Machine-learning estimates, not calculations

compound, functional, remark, result
film of rhombohedral Ti5Al2C3(0001) on α-B6O(10-11), ML-estimated r2SCAN+rVV10, this method failed a lab check: work of separation, work of interfacial separation 5.6 J/m2
film of body-centered cubic V(110) on antifluorite Rh2P(111), ML-estimated r2SCAN+rVV10, -, work of interfacial separation 4.16 J/m2
film of cubic ZnSe(110) on tetragonal Ga2AsP(100) [zincblende (110)], ML-estimated r2SCAN+rVV10, -, work of interfacial separation 1.52 J/m2
film of cubic BaSe(100) on orthorhombic GeSe(100), ML-estimated r2SCAN+rVV10, -, work of interfacial separation 0.52 J/m2
film of orthorhombic Zr3AlN(001) on tetragonal Ti3Ge(110), ML-estimated r2SCAN+rVV10, -, work of interfacial separation 2.88 J/m2
Sr-terminated SrVO3(001) (cubic perovskite type) covered by Ta(110), ML-estimated r2SCAN+rVV10, "this method has passed no lab check, and failed one on pairs that react", work of separation (WoS) 1.82 J/m2
film of cubic Si(100) on cubic LiBr(100), ML-estimated r2SCAN+rVV10, -, work of interfacial separation 0.35 J/m2
film of tetragonal Ir3Si(101) on rhombohedral Ga2O3(10-11), ML-estimated r2SCAN+rVV10, this method failed a lab check: work of separation, work of interfacial separation 2.33 J/m2
film of hexagonal Co(10-11) on chalcopyrite AgGaTe2(110), ML-estimated r2SCAN+rVV10, this method failed a lab check: work of separation, work of interfacial separation 1.78 J/m2
film of cubic SrTl(111) on L12-ordered CuAu3(110), ML-estimated r2SCAN+rVV10, -, work of interfacial separation 2.48 J/m2
film of orthorhombic V3B4(001) on rhombohedral SrNiF6(11-20), ML-estimated r2SCAN+rVV10, this method failed a lab check: work of separation, work of interfacial separation 4.72 J/m2
film of face-centered cubic Pd(110) on hexagonal BeO(10-10), ML-estimated r2SCAN+rVV10, this method failed a lab check: work of separation, work of interfacial separation 1.08 J/m2